ML-DFT-r2SCAN gives a dilute Al solute in Ga (space group P63/mmc) a solution enthalpy referenced to the pure solute element of 0.27 eV.
ML-DFT-r2SCAN gives La2RhIrGa (space group P4/nmm) a plasma frequency of 2.74 eV.
ML-r2SCAN+rVV10 gives Sr11AlSb9 (space group Iba2) an electron effective mass m* of 1.69 m_0.
ML-DFT-HSE06 predicts that an interstitial hydrogen atom in Rb8Te3Rh8Se21 (space group I41/a) (remark: further charges may be stable) has a charge-state transition level (0/1-) referenced to the VBM of 1.07 eV.